ML estimates for possibly hypothetical materials (not first-principles results):

With ML-HSE06 hybrid DFT, we obtain for tetragonal Cu₂InBSe₄ in #121 a predicted energy gap of 1.15 eV.
With ML-HSE06 hybrid DFT, we obtain for rhombohedral nitrogen trifluoride in #167 a predicted energy gap of 8.74 eV.
Calculations on tetragonal Ba₂AgGaSi₄ in #121 with ML-HSE06 hybrid DFT yield a predicted energy gap of 0.00 eV.
Calculations on tetragonal Sn₂GePt₆O₁₂ in #122 with ML-HSE06 hybrid DFT yield a predicted energy gap of 0.72 eV.
Calculations on Tm2(ZrN2)3 in C2/m with ML-HSE06 hybrid DFT (remark: 4f levels left out) yield a predicted energy gap of 1.44 eV.
Calculations on monoclinic Ba₂Mg(OH)₆ in #14 with ML-HSE06 hybrid DFT yield a predicted energy gap of 6.24 eV.
Calculations on monoclinic Rb₂Ti₂Se₅ in #15 with ML-HSE06 hybrid DFT yield a predicted energy gap of 1.67 eV.
Calculations on rhombohedral Na₂OsCl₆ in #148 with ML-HSE06 hybrid DFT yield a predicted energy gap of 1.53 eV.